{"formula": "amorphous hafnium silicate with a crystalline V3HfN4 overlayer, with 2 interfacial O atoms per nm²", "xc": "ML-DFT (r2SCAN)", "remark": "a learned potential made the glass; this method failed a lab check", "Φm,eff [eV]": 4.70}